Q: What does ML-HSE06 give for Cs2WBr4Cl2 (space group C2/m)?
A: The predicted energy band gap is 1.39 eV.

Q: What does ML-r²SCAN give for Si8Rh2Ga (space group C2/m, No. 12)?
A: The predicted energy band gap is 0.00 eV.

Q: What does ML-r²SCAN give for a V(In)^0 center in CuGa6In2 (space group P4_2/mnm, No. 136) (In-rich)?
A: The defect formation enthalpy ΔH_f is 0.35 eV.

Task: estimate the ML-HSE06 result for the (01-6) face of C20H14N2O8 (space group P-1, No. 2) (from the bulk band edges).
Answer: E_vac − E_VBM 6.48 eV

Task: estimate the ML-r²SCAN+D3 result for SiSbSe glass (atomic ratio Si:Sb:Se = 12:31:57) (remark: a learned potential made the glass).
Answer: energy of formation -0.24 eV per atom

Q: What does ML-r²SCAN give for a V(Rh)^0 center in HfRh2Zn (space group Fm-3m, No. 225) (Rh-rich)?
A: The defect formation enthalpy ΔH_f is 2.07 eV.

Q: What does ML-r²SCAN give for the (0001) face of NaTi2TaC2O2 (space group R-3m, No. 166)?
A: The electron work function is 2.56 eV.

Q: What does an ML model of a dielectric-dependent hybrid + spin-orbit coupling give for the β-Al0.75In0.5Ga0.75O3–β-(In0.25Ga0.75)2O3 heterointerface (substrate: β-In0.5Ga1.5O3(001)) (remark: this method failed a lab check)?
A: The E_v(first layer) - E_v(second layer) is -0.03 eV.

Q: What does ML-PBEsol give for NiIr (space group P4/mmm, No. 123)?
A: The bulk modulus B is 306 GPa.

Q: What does ML-r²SCAN give for a V(Rh)^0 center in Zr3RhCu2 (space group P4/mmm, No. 123) (Rh-rich)?
A: The defect formation enthalpy ΔH_f is 2.38 eV.

Task: estimate the ML-HSE06 result for Ba3PtTi2O9 (space group P-3c1, No. 165).
Answer: predicted energy band gap 3.27 eV

Q: What does ML-r²SCAN give for KTe2F9 (space group R3m, No. 160)?
A: The predicted energy band gap is 5.48 eV.

Task: estimate the ML-HSE06 result for Zn15SnS16 (space group I-43m, No. 217).
Answer: clamped-ion dielectric permittivity ε(∞) 5.52

Task: estimate the ML-r²SCAN+U result for FeZrF7 (space group Cmc2_1, No. 36).
Answer: average electron effective mass 36 m_0

Q: What does ML-r²SCAN give for Ba3Ag5 (space group Cmcm, No. 63)?
A: The bulk modulus B is 31.4 GPa.

Q: What does ML-r²SCAN give for Ra5FeTi4O15 (space group Cm, No. 8)?
A: The bulk modulus B is 116 GPa.